Machine-learning estimates, not calculations

| Formula | Method | Remark | Interfacial work of separation [J/m2] |
|---|---|---|---|
| RuAl(110) on Li2SiO3(100) (lithium metasilicate structure) | surrogate r2SCAN+rVV10 | this method failed a lab check: a work of adhesion's change between two substrates | 0.67 |